At the ML-r2SCAN level, tetragonal Au2Sn8Ni6Zr2Mg (P4/mbm) shows a predicted band gap of 0.00 eV.
At the ML-r2SCAN level, 4H-SiC (0001) covered by Sn shows an interface energy of 1.61 J/m².
According to ML-r2SCAN+rVV10, the Ta2Te homobilayer (remark: this method failed a lab check) has a work of separation of 0.524 J/m².
At the ML-r2SCAN with HSE06 band edges level, an In vacancy in orthorhombic In2FeTe4 (Pmn2_1) (under the most favorable growth conditions for the defect) (remark: further charges may be stable) shows a formation energy with Fermi level in mid gap of 0.83 eV.
According to ML-r2SCAN+rVV10, trigonal RbAl6SnPoMo2O9 (P3) has a bulk modulus of 64 GPa.
At the ML-r2SCAN+rVV10 level, triclinic C7H6N6O2 (P-1) shows a bulk modulus of 16.3 GPa.
At the ML-r2SCAN with HSE06 band edges level, a Fe-on-Lu substitution in tetragonal NbLuO4 (I4_1/a) (under the most favorable growth conditions for the defect) (remark: further charges may be stable) shows a formation energy with Fermi level in mid gap of 1.00 eV.
At the ML-r2SCAN+rVV10 with HSE06 band edges level, Pna2_1 MgSiN2 (010) on an Immm CsS (011) substrate shows a valence offset (film less substrate) of -1.44 eV.